amorphous Ge36Si8As10Te46 by ML-r²SCAN+rVV10 (remark: a learned potential made the glass) -> dens. 5.16 g cm⁻³
amorphous Te74Ge12Pb8Ti6 oxide by ML-r²SCAN+rVV10 (remark: a learned potential made the glass) -> dens. 5.61 g cm⁻³
Co46Ni22B22Si10 glass by ML-r2SCAN (remark: a learned potential made the glass) -> dens. 7.82 g cm⁻³
Te33K15Se52 glass by ML-r²SCAN+rVV10 (remark: a learned potential made the glass) -> dens. 4.83 g cm⁻³
Fe42Co41B10Zr7 glass by ML-r2SCAN (remark: a learned potential made the glass) -> dens. 7.88 g cm⁻³
60.3SiO2–28.2Y2O3–11.5ZrO2 glass (mol%) by ML-r²SCAN+rVV10 (remark: a learned potential made the glass) -> dens. 4.01 g cm⁻³
95La2O3–5Ta2O5 glass (mol%) by ML-r²SCAN+rVV10 (remark: a learned potential made the glass) -> dens. 6.35 g cm⁻³
amorphous Hf63Ga22Nb15 oxide by ML-r²SCAN+rVV10 (remark: a learned potential made the glass) -> dens. 7.87 g cm⁻³
As34Sb34S32 glass by ML-r²SCAN+rVV10 (remark: a learned potential made the glass) -> dens. 4.65 g cm⁻³
71.2SiO2–24.1CaO–4.7P2O5 glass (mol%) by ML-r²SCAN+rVV10 (remark: a learned potential made the glass) -> dens. 2.50 g cm⁻³
amorphous Sn19Sb17Te33S31 by ML-r²SCAN+rVV10 (remark: a learned potential made the glass) -> dens. 5.14 g cm⁻³
amorphous La57Co33Sr10 oxynitride with 39% N by ML-r²SCAN+rVV10 (remark: a learned potential made the glass) -> dens. 5.92 g cm⁻³
85.8In2O3–11.3SiO2–2.8La2O3 glass (mol%) by ML-r²SCAN+rVV10 (remark: a learned potential made the glass) -> dens. 6.62 g cm⁻³
amorphous Y93Al7 oxide by ML-r²SCAN+rVV10 (remark: a learned potential made the glass) -> dens. 5.00 g cm⁻³
La84B16 glass by ML-r2SCAN (remark: a learned potential made the glass) -> dens. 6.04 g cm⁻³
Si0.55Sr0.37B0.08O0.503N0.724 glass by ML-r²SCAN+rVV10 (remark: a learned potential made the glass) -> dens. 3.51 g cm⁻³